These calculated values have been blurred a little, so none is exact.

The approximate PBE0 prediction for the binding energy for Si(Zr)^{2-} + Ti(Zr)^{-} -> (Si(Zr)-Ti(Zr))^{3-} (energy cost of separating the pair) of a silicon–titanium defect pair (Si(Zr)–Ti(Zr)) in monoclinic zirconium oxide (#14) (remark: some electrons of Si_Zr–Ti_Zr(-3) may be the host's own; some electrons of Si_Zr(-2) may be the host's own) is about -0.09 eV.
Note that the approximate HSE06 binding energy for F(O)^{+} + N(O)^{-} -> (F(O)-N(O))^{0} (energy cost of separating the pair) for a fluorine–nitrogen defect pair (F(O)–N(O)) in cubic scandium(III) oxide (#206) is 0.40 eV.
Estimated binding energy for C(O)^{2-} + W(Hf)^{2-} -> (C(O)-W(Hf))^{4-} (energy cost of separating the pair) for C on O's site next to W on Hf's site in HfZrO4 (Pc, an ordered alloy) (remark: some electrons of C_O–W_Hf(-4) may be the host's own) (approximate HSE06): 0.2 eV.
The approximate HSE06 value of the binding energy for Fermi level in the middle of the gap (energy cost of separating the pair) for a vacancy of O next to interstitial H in rutile TiO2 (P42/mnm) (remark: sensitive to the host's soft mode; v_O–H_i(+3) may not be converged) is about -0.20 eV.
Density functional theory with approximate HSE06 puts the binding energy for Fermi level in the middle of the gap (energy cost of separating the pair) for an aluminum–vacancy defect pair (Al(Ti)–V(O)) in rutile (titania) (remark: sensitive to the host's soft mode) at about 0.07 eV.
For a hafnium–nitrogen defect pair (Hf(In)–N(O)) in bixbyite indium sesquioxide (#206), the approximate HSE06 binding energy for Hf(In)^{+} + N(O)^{+} -> (Hf(In)-N(O))^{2+} (energy cost of separating the pair) is about -0.04 eV.
In the case of a carbon–yttrium defect pair (C(O)–Y(Zr)) in monoclinic hafnium zirconate (#7, alloy in an ordered configuration) (remark: the host may rearrange around C_O–Y_Zr(+3); the host may rearrange around C_O(+4)), the binding energy for C(O)^{4+} + Y(Zr)^{-} -> (C(O)-Y(Zr))^{3+} (energy cost of separating the pair) from approximate PBE0 is 1.18 eV.
The binding energy for C(B)^{-} + O(N)^{0} -> (C(B)-O(N))^{-} (energy cost of separating the pair) for a carbon–oxygen defect pair (C(B)–O(N)) in h-boron nitride, according to approximate PBE0, is about 2.31 eV.
According to approximate PBE0, the binding energy for Ga(Al)^{0} + Hf(Al)^{+} -> (Ga(Al)-Hf(Al))^{+} (energy cost of separating the pair) for a gallium–hafnium defect pair (Ga(Al)–Hf(Al)) in wurtzite aluminium nitride equals -0.2 eV.
Result for an aluminum–fluorine defect pair (Al(Hf)–F(O)) in orthorhombic hafnium dioxide (#29) (remark: the host may rearrange around Al_Hf–F_O(+2); the host may rearrange around Al_Hf(+1)), approximate HSE06 level, binding energy for Al(Hf)^{+} + F(O)^{+} -> (Al(Hf)-F(O))^{2+} (energy cost of separating the pair): 0.7 eV.
For the binding energy for Fermi level in the middle of the gap (energy cost of separating the pair) of an oxygen–oxygen defect pair (O(i)–O(i)) in 4H-carborundum, approximate HSE06 yields 0.7 eV.
